Approximate values: calculated results with some random noise added.

With exchange and correlation described by approximate r2SCAN (Ansatz, on a learned potential's structure, grain ang: 15, mesh ang: 32, relaxed ang: 10), the grain boundary segregation energy per defect for the Si-doped Ir Σ5(310) GB (interstitial site 1) is about -1.43 eV.
The dopant energy at the interface relative to that in bulk GaN obtained with approximate HSE06 for substitutional Be on the Al or Ga site at the Al0.25Ga0.75N/GaN(0001) heterointerface (impurity sheet density 2.85×10¹⁴ cm⁻²) is about 0.08 eV.
Note that the approximate r2SCAN hole barrier from In0.5Ga0.5P into GaAs for the In0.5Ga0.5P/GaAs(001) heterojunction is -0.08 eV.
In the case of P on N's site next to Sc on Ga's site in wurtzite GaN (P63mc), the E(d = 3.73 Å) − E(nearest pair) for q = 0 (lowest found) from approximate r2SCAN is -0.34 eV.
What does approximate r2SCAN+rVV10 give for the interfacial work of separation of P63/mmc InSe(0001) on C2/c LaNbO4(22-1)? about 0.6 J/m².
For reference, the approximate r2SCAN ΔE_seg (bulk Si → interface) for an interstitial O atom at the Si0.5Ge0.5-on-Si(110) interface (impurity sheet density 0.6×10¹⁴ cm⁻²) (remark: the alloy is an ordered stand-in) is -0.22 eV.
The approximate r2SCAN+rVV10 number for the energy per unit area to separate the interface into unrelaxed slabs of Sb2Te3 monolayer/Cu (111) is about 1.3 J/m².
Our approximate HSE06 estimate of the migration energy (E_m) for three-dimensional transport for the Hf–vacancy pair moving on the Sc sublattice in bixbyite Sc2O3 (doubly negative) is about 3.13 eV.
This section concerns C in an interstitial position neighboring Au at a substitutional site (C(i)–Au(Si)) in Si (remark: Au_Si–C_i can rearrange into a lower defect), whose E_bind (neutral defects, positive if bound) in approximate HSE06 is about 1.3 eV.
For the W–vacancy pair moving on the Ti sublattice in hcp Ti, approximate r2SCAN gives the binding energy between a solute atom and a vacancy (positive if favourable) as about 0.18 eV.
System: diffusion of interstitial La in rhombohedral LiTaO3 (triply positive); functional: approximate r2SCAN; three-dimensional diffusion barrier (upper limit): about 4.85 eV.
